| crystal | space group | system | method | result |
|---|---|---|---|---|
| Zr3N4 | P63/m | - | ML-DFT (r2SCAN) | ρ 5.78 g/cm^3 |
| monoclinic ScNbO₄ (scandium orthoniobate) | P2/c | - | ML-DFT (r2SCAN) | maximum longitudinal phonon frequency at the Gamma point 844 cm⁻¹ |
| rhombohedral InSb₂Se | R3m | - | ML-DFT (r2SCAN) | optical dielectric constant (imaginary part, 633 nm) 23.3 |
| trigonal InGdWO₆ | P-31c | - | ML-hybrid DFT (HSE06) | estimated Eg^dir (with SOC) 4.15 eV |
| tetragonal Cs₄Nb₄In₃Te₉ | I4/m | - | ML-r²SCAN+rVV10 | ε″ (interband, 5 eV) 8.8 |
| hexagonal ThCd₃ | P6₃/mmc | - | ML-DFT (r2SCAN) | Debye temperature 169 K |
| Zn9Ga2Cu3Ag6 | P-3m1 | - | ML-DFT (r2SCAN) | luminous transmittance T_lum for a 10 nm thin film 20.4 % |
| Ba3AsSb | I4mm | - | ML-r²SCAN + spin-orbit coupling | r2SCAN Eg w/ SOC 0.66 eV |
| (100) orthorhombic LaCrOSe₂ surface | Pnma | from the bulk band edges | ML-DFT (r2SCAN) | CBM depth below vacuum 4.22 eV |
| orthorhombic HfPd₃Zn₂ | Cmmm | - | ML-DFT (r2SCAN) | resistivity × MFP along the best axis 12.1 ×10⁻¹⁶ Ω m² |
| rhombohedral In₄Ga₆Sn₂C₅ | R-3m | - | ML-DFT (r2SCAN) | ⟨ε2^inter⟩ (800–2500 nm) 36.9 |
| triclinic C₂₅H₂₄TmN₈O₃P | P1 | - | ML-r²SCAN + spin-orbit coupling | conduction-electron spin splitting 0.0 meV |
| rhombohedral Ti₂Fe₁₃Mn | R-3m | - | ML-DFT (r2SCAN) | magnetization 1.902 T |
| orthorhombic FeGeF₇ | C222₁ | - | ML-r²SCAN+U shifted to the HSE06 gap | optical absorption edge at 1 μm⁻¹ (direct transitions only) 5.28 eV |
| triclinic Fr₄K₃UTa₂CuTe₁₁ | P-1 | - | ML-r²SCAN+rVV10 | energy separation to the next conduction band 0.18 eV |
| (100) monoclinic KCa(NH₂)₃ surface | P2₁/c | from the bulk band edges | ML-hybrid DFT (HSE06) | CBM depth below vacuum 0.52 eV |
| monoclinic FeCoGe₂ | P2₁ | - | ML-DFT (r2SCAN) | L* value 76.3 |
| tetragonal Ca₂MgAg₄Sn₃ | P-4m2 | - | ML-DFT (r2SCAN) | reflectance trough wavelength 499 nm |
| SrRe2O8 | P-3m1 | - | ML-r²SCAN+rVV10 | energy separation between the two highest valence bands 0.000 eV |
| triclinic La₄K₂S₂Se₅ | P-1 | evaluated at temperature T = 300 K | ML-r²SCAN+rVV10 | Cv-weighted anharmonic phonon linewidth as % of frequency 2.29 |
| orthorhombic YSrF₅ | Immm | - | ML-hybrid DFT (HSE06) | estimated Eg^dir (with SOC) 8.88 eV |
| monoclinic Ba₃Mg₅Cd₂Br₁₀Cl₁₀ | C2/c | - | ML-r²SCAN shifted to the HSE06 gap + spin-orbit coupling | Abbe no. 33.3 |
| trigonal ZnGe₃B₆N₁₀ | P-3m1 | - | ML-r²SCAN shifted to the HSE06 gap | estimated absorption onset relative to the band gap 0.713 eV |
| monoclinic PdSiS₃ | C2/m | evaluated at temperature T = 300 K | ML-r²SCAN+rVV10 | frequency below which phonons contribute 90% of κL 179 cm⁻¹ |